Properties predicted by machine learning:

Crystal; Method; Remark; Gravimetric density [g/cm^3]
Ta–Al–Zr–O glass (16.4 at.% Ta, 9.3 at.% Al, 6.4 at.% Zr and 67.8 at.% O); ML-r²SCAN+rVV10; a learned potential made the glass; 6.34
amorphous Fe62Y26B12; ML-DFT (r2SCAN); a learned potential made the glass; 6.04
Hf–Sr–O glass (26.2 at.% Hf, 10.7 at.% Sr and 63.1 at.% O); ML-r²SCAN+rVV10; a learned potential made the glass; 7.87
La–Al–Ta–O glass (30.2 at.% La, 5.4 at.% Al, 3.1 at.% Ta and 61.2 at.% O); ML-r²SCAN+rVV10; a learned potential made the glass; 6.16
Hf–Zr–Y–O–N glass (25.7 at.% Hf, 7.8 at.% Zr, 1.8 at.% Y, 55 at.% O and 9.7 at.% N); ML-r²SCAN+rVV10; a learned potential made the glass; 8.58
amorphous Ta23Se46S31; ML-r²SCAN+rVV10; a learned potential made the glass; 5.51
Al–Te–O glass (37.6 at.% Al, 2 at.% Te and 60.4 at.% O); ML-r²SCAN+rVV10; a learned potential made the glass; 3.40
AlS glass (atomic ratio Al:S = 37:63); ML-r²SCAN+rVV10; a learned potential made the glass; 2.63
amorphous Ge18Te76S6; ML-r²SCAN+rVV10; a learned potential made the glass; 5.31
InSbSe glass (atomic ratio In:Sb:Se = 36:30:34); ML-r²SCAN+rVV10; a learned potential made the glass; 5.96
Zr–Al–Si–O glass (28.1 at.% Zr, 3.4 at.% Al, 2.4 at.% Si and 66.1 at.% O); ML-r²SCAN+rVV10; a learned potential made the glass; 5.12
non-crystalline CoZrB (atomic ratio Co:Zr:B = 67:6:27); ML-DFT (r2SCAN); a learned potential made the glass; 8.01
Si–Ca–B–O glass (22.3 at.% Si, 8.2 at.% Ca, 6.7 at.% B and 62.8 at.% O); ML-r²SCAN+rVV10; a learned potential made the glass; 2.44
amorphous In73W16Zn11 oxide; ML-r²SCAN+rVV10; a learned potential made the glass; 6.90
Hf–Al–Sr–O–N glass (23 at.% Hf, 9.8 at.% Al, 9.8 at.% Sr, 31 at.% O and 26.4 at.% N); ML-r²SCAN+rVV10; a learned potential made the glass; 7.13
amorphous Fe59Co31Nb10; ML-DFT (r2SCAN); a learned potential made the glass; 8.17
GeSbTeSe glass (atomic ratio Ge:Sb:Te:Se = 25:23:20:32); ML-r²SCAN+rVV10; a learned potential made the glass; 5.28
GeAsTeSe glass (atomic ratio Ge:As:Te:Se = 22:12:41:25); ML-r²SCAN+rVV10; a learned potential made the glass; 4.96
amorphous Te84B12Pd4 oxide; ML-r²SCAN+rVV10; a learned potential made the glass; 5.38
amorphous Si12As3Te69S16; ML-r²SCAN+rVV10; a learned potential made the glass; 4.79
amorphous Si37Ta32Ti19Nb12 oxide; ML-r²SCAN+rVV10; a learned potential made the glass; 4.52
Zn–In–Si–O glass (33.3 at.% Zn, 6.8 at.% In, 5.5 at.% Si and 54.4 at.% O); ML-r²SCAN+rVV10; a learned potential made the glass; 5.37
Ti–Si–Ta–O–N glass (15.3 at.% Ti, 13.8 at.% Si, 8.2 at.% Ta, 31.4 at.% O and 31.4 at.% N); ML-r²SCAN+rVV10; a learned potential made the glass; 5.01
amorphous Si40Ge7Se53; ML-r²SCAN+rVV10; a learned potential made the glass; 3.42